Within ML-r2SCAN meta-GGA, the neutral V_O defect in monoclinic CaAlAsO5 (C2/c, monoclinic) (oxygen-rich environment) is found to have a formation energy of 3.3 eV.

(Si0.51Hf0.39Sn0.1)O2 glass was studied in ML-r2SCAN meta-GGA (remark: a learned potential made the glass), where its static dielectric constant equals 9.

CaSe (100) on top of MnPS3 (001) was studied in ML-r2SCAN+rVV10 (remark: this method failed a lab check), where its work of separation equals 0.3 J/m².

Within ML-r2SCAN+rVV10 with HSE06 band edges, MoSi2 (001)/Te3SeO8 (001) (remark: this method failed a lab check) is found to have an electron barrier of 1.2 eV.